Neural-network predictions for known or invented materials (not first-principles results)

Calculations on a Cd self-interstitial (Cdᵢ) in Cd₃PdS₄ (I4̄2m) (under the most favorable growth conditions for the defect) with ML-r²SCAN with HSE06 band edges (remark: further charges may be stable) yield an energy of defect formation with the Fermi level at the gap centre of 1.38 eV.

With ML-DFT (r2SCAN), we obtain for Ca₆MgZnP₆ (110) (P4̄2₁m) a H adsorption energy (r2SCAN) of -0.71 eV.

With an ML model of a dielectric-dependent hybrid + spin-orbit coupling, we obtain for the SrHfO₃–LaAl₀.₅In₀.₅O₃ heterointerface, strained to La₀.₅Y₀.₅Al₀.₅Sc₀.₅O₃ (001) (remark: this method failed a lab check) a valence band offset ΔE_v (positive if lower in LaAl₀.₅In₀.₅O₃) of -0.29 eV.

Calculations on the single-layer SnS₂/Sn(101) interface with ML-r²SCAN+rVV10 with HSE06 band edges (remark: this method failed a lab check) yield an n-type Schottky barrier of 0.19 eV.